Output of a DFT surrogate for materials that may not exist (not simulated directly)

tetragonal YZnAsO in No. 129, substitutional scandium on the yttrium site (ScY) by ML-HSE06 (remark: further charges may be stable) → transition level above valence band (+1/0) 0.0 eV
monoclinic Y2Si2O7 (yttrium disilicate) in No. 14, substitutional vanadium on the yttrium site by ML-DD-RSH-CAM (remark: further charges may be stable) → transition level above valence band (+1/0) 2.6 eV